According to ML-DFT-r2SCAN, amorphous HfO2 covered by BaCu (remark: a learned potential made the glass; this method failed a lab check) has an effective work function of 3.29 eV.
According to ML-DFT-r2SCAN, crystalline HfNbN2 on amorphous HfSiO4 (remark: a learned potential made the glass; this method failed a lab check) has an effective work function of 4.84 eV.
At the ML-DFT-r2SCAN level, amorphous ZrO2 covered by largely disordered CaZn, interfacial oxygen 4.5 nm⁻² (remark: a learned potential made the glass; this method failed a lab check) shows an effective work function of 3.53 eV.
According to ML-DFT-r2SCAN, amorphous HfO2 covered by crystalline NiRh (remark: a learned potential made the glass; this method failed a lab check) has an effective work function of 4.79 eV.
At the ML-DFT-r2SCAN level, amorphous HfO2 covered by Lu (remark: a learned potential made the glass; this method failed a lab check) shows an effective work function of 3.34 eV.
At the ML-DFT-r2SCAN level, amorphous HfSiO4 covered by MoC (remark: a learned potential made the glass; this method failed a lab check) shows an effective work function of 4.30 eV.
According to ML-DFT-r2SCAN, amorphous SiO2 covered by largely disordered TaY (remark: a learned potential made the glass; this method failed a lab check) has an effective work function of 3.19 eV.
According to ML-DFT-r2SCAN, Ru3Ir on amorphous Al2O3 (remark: a learned potential made the glass; this method failed a lab check) has an effective work function of 4.59 eV.
At the ML-DFT-r2SCAN level, amorphous ZrO2 covered by TlPt (remark: a learned potential made the glass; this method failed a lab check) shows an effective work function of 4.21 eV.
At the ML-DFT-r2SCAN level, amorphous HfO2 covered by Ta3La, interfacial oxygen 4.5 nm⁻² (remark: a learned potential made the glass; this method failed a lab check) shows an effective work function of 3.40 eV.
At the ML-DFT-r2SCAN level, amorphous HfSiO4 covered by Zn3Pd (remark: a learned potential made the glass; this method failed a lab check) shows an effective work function of 4.13 eV.
At the ML-DFT-r2SCAN level, Be3Si on amorphous ZrO2 (remark: a learned potential made the glass; this method failed a lab check) shows an effective work function of 3.63 eV.
According to ML-DFT-r2SCAN, largely disordered AlPt on amorphous Al2O3 (remark: a learned potential made the glass; this method failed a lab check) has an effective work function of 4.23 eV.
At the ML-DFT-r2SCAN level, amorphous SiO2 covered by Mo3Ni (remark: a learned potential made the glass; this method failed a lab check) shows an effective work function of 4.15 eV.
According to ML-DFT-r2SCAN, amorphous SiO2 covered by Co3Ta (remark: a learned potential made the glass; this method failed a lab check) has an effective work function of 4.19 eV.
At the ML-DFT-r2SCAN level, Zn3Os on amorphous Al2O3 (remark: a learned potential made the glass; this method failed a lab check) shows an effective work function of 3.77 eV.